Estimates for ideal, clean interfaces

With ML-r²SCAN+rVV10, we obtain for Zr(0001) on RuO2(101) (rutile structure) (remark: this method has passed no lab check, and failed one on pairs that react) a work of separation of 6 J/m². With ML-r²SCAN+rVV10, we obtain for the hexagonal Hf(10-11)/α-Al(110) interface a work of separation of 3.4 J/m². With ML-r²SCAN+rVV10, we obtain for the fcc Pb(100)/hexagonal GaN(10-10) interface (remark: this method failed a lab check: work of separation) a work of separation of 0.9 J/m². Calculations on the bcc V(100)/cubic ErSb(100) interface with ML-r²SCAN+rVV10 yield a work of separation of 2.8 J/m². Calculations on the cubic Ir(111)/cubic LaPb3(100) interface with ML-r²SCAN+rVV10 yield a work of separation of 3.2 J/m². Calculations on the cubic AuZn(110)/cubic HfN(100) interface with ML-r²SCAN+rVV10 yield a work of separation of 2.2 J/m². With ML-r²SCAN+rVV10, we obtain for I-42d CuAlS2(110) on P63/mmc LaSeF(0001) a work of separation of 1 J/m². With ML-r²SCAN+rVV10, we obtain for the chalcopyrite MgGeP2(001)/tetragonal Si3Ge(110) [diamond structure (100)] interface a work of separation of 2.2 J/m². Calculations on the α-Al(110)/cubic Laves phase YPt2(100) interface with ML-r²SCAN+rVV10 yield a work of separation of 3.6 J/m². Calculations on Fd-3m PrMg2(111) on Fm-3m SnTe(100) with ML-r²SCAN+rVV10 (remark: this method failed a lab check: work of separation) yield a work of separation of 1.8 J/m². With ML-r²SCAN+rVV10, we obtain for the cubic SnF3(110)/2H-AgAlO2(10-10) interface a work of separation of 0.7 J/m². Calculations on F-43m GaAs(111)B on F-43m AlP(111)A with ML-r²SCAN+rVV10 yield a work of separation of 2.6 J/m². Calculations on the hexagonal SrAgP(0001)/B1 NaI(100) interface with ML-r²SCAN+rVV10 yield a work of separation of 0.5 J/m². With ML-r²SCAN+rVV10, we obtain for V(110) on IrSi(011) (MnP structure) (remark: this method has passed no lab check, and failed one on pairs that react) a work of separation of 4.6 J/m². Calculations on V(110) on Nb-ended NbB2(0001) (aluminium diboride structure) with ML-r²SCAN+rVV10 (remark: this method has passed no lab check, and failed one on pairs that react) yield a work of separation of 5.4 J/m². With ML-r²SCAN+rVV10, we obtain for Fm-3m NbN(100) on P63/mmc Ti2AlC(0001) a work of separation of 3.9 J/m².